Predictions of a model fitted to DFT:

At the ML-r2SCAN+rVV10 level, CaSrSeS [R3m, no. 160] shows a v_l of 5.20 km/s.
According to ML-r2SCAN meta-GGA, Sm₂InF₉ [P321, no. 150] has a v_l of 4.98 km/s.
According to ML-r2SCAN meta-GGA, Hf3PN2 [P63/mmc] has a v_l of 5.71 km/s.
According to ML-r2SCAN meta-GGA, MgZr2Mo [P4/mmm] has a v_l of 4.65 km/s.
According to ML-r2SCAN meta-GGA, Co₄BiAgSe₈ [Pm, no. 6] has a v_l of 4.16 km/s.
According to ML-r2SCAN meta-GGA, NiSn2As2Pd [Pmn21] has a v_l of 4.40 km/s.
According to ML-r2SCAN meta-GGA, NaUO2(AsO4) [P-1] has a v_l of 3.66 km/s.
According to ML-r2SCAN meta-GGA, Na28Ta9Cd7S29 [I4/m] has a v_l of 3.91 km/s.
At the ML-r2SCAN meta-GGA level, BiK₁₈P₅ [Cm, no. 8] shows a v_l of 3.43 km/s.
According to ML-r2SCAN meta-GGA, IrVAu [Amm2, no. 38] has a v_l of 4.32 km/s.
At the ML-r2SCAN meta-GGA level, AlGaAg₆ [R-3, no. 148] shows a v_l of 3.81 km/s.
At the ML-r2SCAN meta-GGA level, La2Zn [I4/mmm] shows a v_l of 3.32 km/s.
According to ML-r2SCAN meta-GGA, VPtAl4 [Cmcm] has a v_l of 5.98 km/s.
At the ML-r2SCAN meta-GGA level, Zn₄Ag₃Ta [P4/mmm, no. 123] shows a v_l of 4.15 km/s.
At the ML-r2SCAN+rVV10 level, Ga₄LaSr₃ [Cmmm, no. 65] shows a v_l of 3.76 km/s.
At the ML-r2SCAN meta-GGA level, Pt₃Pd₄ [Immm, no. 71] shows a v_l of 4.34 km/s.
At the ML-r2SCAN meta-GGA level, Y5Si2As [I4/mcm] shows a v_l of 4.99 km/s.
At the ML-r2SCAN+rVV10 level, C₆H₁₈I₂N₂O₂ [P-1, no. 2] shows a v_l of 3.05 km/s.
According to ML-r2SCAN meta-GGA, Mo₄La₃SrO₁₆ [P-4m2, no. 115] has a v_l of 5.66 km/s.
At the ML-r2SCAN meta-GGA level, Ga₆Ni₂₁Sb₂ [Fm-3m, no. 225] shows a v_l of 5.66 km/s.
According to ML-r2SCAN meta-GGA, IrTm₂Gd₄O₃ [I4/mmm, no. 139] has a v_l of 4.13 km/s.
According to ML-r2SCAN meta-GGA, TaIr2 [Cmmm] has a v_l of 5.11 km/s.
According to ML-r2SCAN meta-GGA, Sn₂CuRuSr [R-3m, no. 166] has a v_l of 4.00 km/s.
At the ML-r2SCAN meta-GGA level, Nb4Mo [I4/m] shows a v_l of 5.14 km/s.
According to ML-r2SCAN meta-GGA, Ir₃B [Pnma, no. 62] has a v_l of 4.94 km/s.
According to ML-r2SCAN+rVV10, GaTb₃Te₂ [Immm, no. 71] has a v_l of 3.81 km/s.
At the ML-r2SCAN+U level, Ca₃CoC₄O₁₂ [I4₁/a, no. 88] shows a v_l of 6.59 km/s.
According to ML-r2SCAN meta-GGA, Zr₄PtScGe₂ [C2/m, no. 12] has a v_l of 4.92 km/s.
According to ML-r2SCAN meta-GGA, Al₄Sc₂CuO₁₀ [P2₁/c, no. 14] has a v_l of 8.90 km/s.
At the ML-r2SCAN+rVV10 level, K2AgAlAs2 [Ibam] shows a v_l of 3.86 km/s.
At the ML-r2SCAN meta-GGA level, Rh5GaBi [P4/mmm] shows a v_l of 4.76 km/s.
According to ML-r2SCAN meta-GGA, Mg₄InFe₂Sc₄ [C2/m, no. 12] has a v_l of 5.10 km/s.